AlVSnB (RT): ML-estimated Debye temperature = 467 kelvin

The ML-estimated total thermal conductivity shown by K20Si3Sn8O12 is 2.71 W/(m K).